{"compound": "melt-quenched amorphous Sb33Sn33As20S14", "method": "ML-r2SCAN with HSE06's shift", "remark": "a learned potential made the glass; this method failed a lab check", "predicted Tauc gap [eV]": 0.27}
{"compound": "a-SiO2/a-HfO2 heterostructure with a ternary oxide interlayer of 75 cation% Zr and 25 cation% Ta", "method": "ML-r²SCAN", "remark": "a learned potential made the glass; this method failed a lab check; the HfO2 is largely crystalline", "threshold shift [V]": -0.100}
{"compound": "monoclinic Bi3Te2Se2(001) surface", "space_group": "C2/m", "method": "ML-r2SCAN+rVV10", "work function [eV]": 4.10}
{"compound": "YGaP6O18", "space_group": "P21/c", "method": "ML-r²SCAN", "electronic permittivity": 2.56}
{"compound": "rhombohedral LaBa9O9", "space_group": "R-3m", "method": "ML-r²SCAN", "shear modulus [GPa]": 35.5}
{"compound": "Co(H2PO2)Cl·H2O", "space_group": "Pbca", "system": "neutral O vacancy, O-rich", "method": "ML-r2SCAN+U", "formation energy [eV]": 4.16}
{"compound": "V(110) coating on KTaO3(110)", "method": "ML-r2SCAN+rVV10 with HSE06 band edges", "electron barrier [eV]": -0.35}
{"compound": "F-43m ZnS(110)/F-43m LiZnP(110) stack", "method": "ML-r2SCAN+rVV10 with HSE06 band edges", "valence offset (film less substrate) [eV]": -1.38}
{"compound": "In2GeTe4", "space_group": "I-42m", "method": "ML-r2SCAN+rVV10", "shear modulus [GPa]": 10.5}
{"compound": "hexagonal Sr2BaBPS7", "space_group": "P-6c2", "method": "ML-r2SCAN+rVV10", "hole mass [m_e]": 1.36}
{"compound": "trigonal GeCa2Sb2", "space_group": "P-3m1", "method": "ML-r2SCAN+rVV10", "electron effective mass [m_e]": 0.261}
{"compound": "HfO2 with an AgW overlayer", "method": "ML-r²SCAN", "remark": "a learned potential made the glass", "unrelaxed work of separation [J/m²]": 0.85}
{"compound": "P213 PtAl(100) on a Cmcm NiB(111) substrate", "method": "ML-r2SCAN+rVV10", "remark": "this method failed a lab check", "work of separation [J/m²]": 2.83}
{"compound": "melt-quenched amorphous Si0.81Al0.12Zr0.07O1.46N0.32", "method": "ML-r2SCAN+rVV10", "remark": "a learned potential made the glass", "Young's modulus [GPa]": 99}
{"compound": "GdAgTe2", "space_group": "P-421m", "system": "(102) surface", "method": "ML-r2SCAN+rVV10", "surface energy [J/m2]": 0.55}
{"compound": "monolayer HfSe2 on 1T-TaSe2", "method": "ML-r2SCAN+rVV10 with HSE06 band edges", "remark": "this method failed a lab check", "electron barrier [eV]": 0.32}